1. P41212 TeO2(110) on P63/mmc BaAgSb(0001): ML-r²SCAN+rVV10 with HSE06 band edges VBO (TeO₂ relative to BaAgSb) -3.01 eV
2. glassy (PbO)₀.₆₇₅(Bi₂O₃)₀.₃₂₅: ML-r²SCAN+rVV10 (remark: a learned potential made the glass) energy of formation from the elements -1.23 eV/atom